Q: What does ML-r2SCAN+rVV10 give for amorphous Ni62P30Ba8 oxide (remark: a learned potential made the glass)?
A: The modulus of elasticity is 70 GPa.

Q: What does ML-r2SCAN+rVV10 give for amorphous Si82Y18 oxynitride with 73% N (remark: a learned potential made the glass)?
A: The modulus of elasticity is 178 GPa.

Task: estimate the ML-r2SCAN+rVV10 result for amorphous Sr52Al33Lu15 oxide (remark: a learned potential made the glass).
Answer: modulus of elasticity 74 GPa

Q: What does ML-r2SCAN+rVV10 give for amorphous Ge31Y25Ti24Si20 oxide (remark: a learned potential made the glass)?
A: The modulus of elasticity is 87 GPa.

Task: estimate the ML-r2SCAN+rVV10 result for melt-quenched amorphous Si0.519N0.481:H (23 at.% H, mass density 1.985 g cm⁻³) (remark: a learned potential made the glass).
Answer: modulus of elasticity 87 GPa

Q: What does ML-r2SCAN+rVV10 give for melt-quenched amorphous boron aluminum silicon oxide (Al/(B+Al+Si) = 0.25, Si/(B+Al+Si) = 0.22) (remark: a learned potential made the glass)?
A: The modulus of elasticity is 48.7 GPa.

Q: What does ML-r2SCAN+rVV10 give for melt-quenched amorphous hafnium barium oxide (Ba/(Hf+Ba) = 0.34) (remark: a learned potential made the glass)?
A: The modulus of elasticity is 84 GPa.

Q: What does ML-r2SCAN meta-GGA give for melt-quenched amorphous N–Te (61 at.% N and 39 at.% Te) (remark: a learned potential made the glass; the modulus is about 15% above a fully relaxed glass's)?
A: The modulus of elasticity is 30.3 GPa.

Q: What does ML-r2SCAN+rVV10 give for melt-quenched amorphous Ga–As–Te (22 at.% Ga, 52 at.% As and 26 at.% Te) (remark: a learned potential made the glass)?
A: The modulus of elasticity is 33.1 GPa.

Q: What does ML-r2SCAN meta-GGA give for amorphous W70La30 (remark: a learned potential made the glass; the modulus is about 15% above a fully relaxed glass's)?
A: The modulus of elasticity is 73 GPa.

Q: What does ML-r2SCAN+rVV10 give for melt-quenched amorphous tantalum germanium lead titanium oxide (Ge/(Ta+Ge+Pb+Ti) = 0.14, Pb/(Ta+Ge+Pb+Ti) = 0.05, Ti/(Ta+Ge+Pb+Ti) = 0.04) (remark: a learned potential made the glass)?
A: The modulus of elasticity is 84 GPa.

Q: What does ML-r2SCAN meta-GGA give for a-Ni–Zr–P (59 at.% Ni, 30 at.% Zr and 11 at.% P) (remark: a learned potential made the glass; the modulus is about 15% above a fully relaxed glass's)?
A: The modulus of elasticity is 119 GPa.

Task: estimate the ML-r2SCAN+rVV10 result for melt-quenched amorphous silicon zirconium indium oxide (Zr/(Si+Zr+In) = 0.19, In/(Si+Zr+In) = 0.17) (remark: a learned potential made the glass).
Answer: modulus of elasticity 75 GPa

Q: What does ML-r2SCAN+rVV10 give for melt-quenched amorphous yttrium zirconium bismuth oxide (Zr/(Y+Zr+Bi) = 0.16, Bi/(Y+Zr+Bi) = 0.15) (remark: a learned potential made the glass)?
A: The modulus of elasticity is 102 GPa.

Task: estimate the ML-r2SCAN+rVV10 result for melt-quenched amorphous Zn–B–N (8 at.% Zn, 37 at.% B and 55 at.% N, mass density 2.648 g cm⁻³) (remark: a learned potential made the glass).
Answer: modulus of elasticity 254 GPa

Q: What does ML-r2SCAN meta-GGA give for melt-quenched amorphous Zr–N (78 at.% Zr and 22 at.% N) (remark: a learned potential made the glass; the modulus is about 15% above a fully relaxed glass's)?
A: The modulus of elasticity is 112 GPa.